| Compound | Functional | Remark | Zero-frequency dielectric constant |
|---|---|---|---|
| a-Hf₁₉.₄B₁₁.₃Zr₄.₆O₆₄.₈ | ML-r2SCAN | a learned potential made the glass | 14.7 |
| a-Hf₁₅Zr₉Ta₈O₆₈ | ML-r2SCAN | a learned potential made the glass | 20.4 |